Rough figures, taken from calculations and perturbed at random

Calculations on Si on Al's site next to a vacancy of Al in θ-Al2O3 with approximate HSE06 (remark: the host may rearrange around Si_Al–v_Al(+1); the host may rearrange around Si_Al–v_Al(0)) yield a transition level above valence band (+1/0) of 0.47 eV. With approximate HSE06, we obtain for the first-neighbour pair formed by a single Sn atom replacing Hf and Sr at a site normally held by Hf in m-HfO2 (remark: some electrons of Sn_Hf–Sr_Hf(-4) may be the host's own) a thermodynamic charge transition level (-2/-4) from the valence band of 4.94 eV. With approximate HSE06, we obtain for the Sb_Si-Se_Si pair in Si-I a thermodynamic +1/0 level above the valence band of 0.94 eV. Calculations on the N_O-Sn_Ga complex in InGaZnO4 (P2/m) (an ordered alloy) with approximate HSE06 yield a transition level above valence band (+1/0) of 0.92 eV. With approximate HSE06, we obtain for the P_Si-Y_Hf complex in HfSiO4 (I41/amd) a thermodynamic charge transition level (0/-2) from the valence band of 5.63 eV. With approximate HSE06, we obtain for Si on Zr's site in monoclinic ZrO2 (remark: some electrons of Si_Zr(-2) may be the host's own) an energy of the -1/-2 transition above the valence band top of 4.8 eV. With approximate HSE06, we obtain for one N atom in place of a host C atom paired with a single C vacancy at nearest-neighbour distance in 3C-SiC a ε(0/-1) − E_V of 2.91 eV. Calculations on the Y_La-Zr_La pair in hexagonal La2O3 with approximate HSE06 yield a +1/-1 thermodynamic level (from VBM) of 5.08 eV.